Q: What does ML-PBEsol give for AgTi₂ (space group I4/mmm, No. 139)?
A: The predicted band gap is 0.00 eV.